These calculated values have been blurred a little, so none is exact.

The transition level above valence band (+1/0) that approximate r²SCAN assigns to a La–Mg defect pair (La$_\text{Al}$–Mg$_\text{Al}$) in sapphire (aluminum(III) oxide) (remark: the host may rearrange around La_Al–Mg_Al(+1)) is about 0.3 eV.
System: interstitial H at the Si/Si$_{0.75}$Ge$_{0.25}$(001) interface (areal density 0.83 × 10¹⁴ cm⁻²) (remark: the alloy is an ordered stand-in); functional: approximate r²SCAN; segregation energy (from the interior of Si): -0.01 eV.
With exchange and correlation described by approximate HSE, the binding energy (positive if they attract) (Mo_In(+1) + O_i(0) → Mo_In–O_i(+1)) for a Mo–O defect pair (Mo$_\text{In}$–O$_\text{i}$) in bixbyite diindium trioxide is about 2.15 eV.
Q: What is the approximate HSE partition energy (inside Al0.25Ga0.75N less inside GaN) for substitutional P on the N site at the Al$_{0.25}$Ga$_{0.75}$N/GaN(0001) interface (areal density 2.85 × 10¹⁴ cm⁻²)? A: 0.23 eV.
At the approximate PBE0 level, the binding energy (positive if they attract) (Y_Ge(-1) + v_O(0) → Y_Ge–v_O(-1)) for Y on Ge's site next to a vacancy of O in α-quartz GeO2 (P3121) (remark: the host may rearrange around Y_Ge–v_O(-1); Y_Ge can rearrange into a lower defect) is about 0.45 eV.
